Machine-learning estimates, not calculations

[estimated HSE06] wurtzite GaN, C-on-Ga substitution with Hf substituting for Ga as its nearest neighbour: neutral-state association energy = 0.73 eV
[surrogate HSE06] monoclinic HfO2, Re at a Hf site paired with Zr substituting for Hf: binding energy (positive if they attract) (Fermi level at the host's own trapped hole's level) = -1.79 eV